Approximate values from a learned model for known or invented materials (not first-principles results)

We ran ML-r²SCAN on tetragonal ScNi₄Sr₂ (P4₂/mnm, #136) and found that its universal anisotropy index is 0.61.